Machine-learning estimates for materials that may not exist (not first-principles results)

We ran ML-r2SCAN with HSE06's shift on amorphous W-Si-Te-Hf-O (cation ratio W:Si:Te:Hf = 54:31:8:7) (remark: a learned potential made the glass; this method failed a lab check) and found that its refractive index at 633 nm is 1.79. We ran ML-r²SCAN on CdCa3Ge5O14 [#150] and found that its predicted bandgap volume deformation potential αV is -3.0 eV. We ran ML-r²SCAN on Ga3W [#136] and found that its light transmittance τv of a 10 nm layer is 26 %. We ran ML-r²SCAN on Rh2CuAl3 [P4/mmm] and found that its C44 is 121 GPa.